Estimates for ideal, clean interfaces

Crystal & Method & Remark & Work of separation [J/m²] \\
\hline
tetragonal BiOBr(001) on trigonal CaZn$_2$P$_2$(10-11) & surrogate r2SCAN+rVV10 & - & 0.4 \\
orthorhombic BiTi$_8$O$_7$(010) on orthorhombic KO(111) & surrogate r2SCAN+rVV10 & this method failed a lab check: work of separation & 0.5 \\
fcc Au(100) on half-Heusler YNiSb(100) & surrogate r2SCAN+rVV10 & this method failed a lab check: work of separation & 2.4 \\
Ru(0001) on Si-ended Mo5Si3(110) (W5Si3 structure) & surrogate r2SCAN+rVV10 & this method has passed no lab check, and failed one on pairs that react & 4.4 \\
cubic Ca(111) on cubic AlAs(111)B & surrogate r2SCAN+rVV10 & this method failed a lab check: work of separation & 2 \\
Fddd Ag2SeO4(011) on Fm-3m Li2Se(110) & surrogate r2SCAN+rVV10 & - & 1.2 \\
monoclinic MgWO$_4$(110) on rhombohedral ScBO$_3$(10-14) & surrogate r2SCAN+rVV10 & - & 1.8 \\
Sc(0001) deposited on Ta-terminated tungsten carbide-type TaN(10−11) & surrogate r2SCAN+rVV10 & this method has passed no lab check, and failed one on pairs that react & 3.7 \\
R-3m NaTmS2(10-14) on P-4m2 Si3Ge(110) [diamond structure (100)] & surrogate r2SCAN+rVV10 & - & 1.1 \\
hexagonal CdSe(11-20) on tetragonal Ba$_2$OTe(001) & surrogate r2SCAN+rVV10 & - & 0.5 \\
C40 TaGe$_2$(10-11) on fcc Al(110) & surrogate r2SCAN+rVV10 & - & 2.2 \\
tetragonal MoO$_2$(100) on tetragonal Li$_2$CN$_2$(101) & surrogate r2SCAN+rVV10 & this method failed a lab check: work of separation & 0.6 \\
A15 Nb$_3$Au(110) on cubic PdCu$_3$(110) & surrogate r2SCAN+rVV10 & - & 4.7 \\
monoclinic Hf$_2$Te(100) on WC-type ZrTe(11-20) & surrogate r2SCAN+rVV10 & - & 1.4 \\
CsCl-type TlCl(110) on cubic YNiBi(110) & surrogate r2SCAN+rVV10 & - & 1.1 \\
P4/mmm MnGa(001) on Pm-3m ErMg(100) & surrogate r2SCAN+rVV10 & - & 2.7 \\